At the ML-r2SCAN meta-GGA level, the (0001) surface plane of Rh3PdB2 [P6/mmm] shows an azimuthally averaged tensile surface stress of 1.6 N/m.
According to ML-r2SCAN meta-GGA, Ba3La2Si12Ag15Pd4 [P-3m1] has a Debye temperature of 268 K.
At the ML-r2SCAN meta-GGA level, AuPd4Hf3 [Pmmm] shows a mean sound velocity vm of 2.3 km/s.
At the ML-r2SCAN meta-GGA level, Co3Pt2B2 [C2/m] shows a spin polarization at the Fermi level of -43 %.
According to ML-r2SCAN shifted to the HSE06 gap, Sb2MoSe2O12 [F222] has an Abbe value of 22.
According to ML-r2SCAN meta-GGA, MoNi6Zn2 [P-62m] has an Im ε_inter at ħω = 2 eV of 29.
At the ML-r2SCAN with HSE06 band edges level, a chlorine-on-oxygen substitution in thortveitite-type In2Si2O7 (Δμ at the growth limit of lowest defect ΔHf) (remark: further charges may be stable) shows a defect formation energy at the valence band maximum (q = +1) of -0.8 eV.
According to ML-r2SCAN+rVV10, AgMgKS2 [P-1] has a Poisson's ratio (μ) of 0.32.